Neural-network predictions (not first-principles results):

1. Rb20CaGe4PbO20 (R3): ML-r²SCAN hole mass 19.5 m0
2. ordered Ge0.5Sn0.5S2 (#82): ML-r²SCAN hole mass 1.55 m0
3. CrH2Br (#166): ML-r²SCAN+rVV10 hole mass 1.49 m0
4. CoLi5F8 (#65): ML-r²SCAN+U hole mass 21.7 m0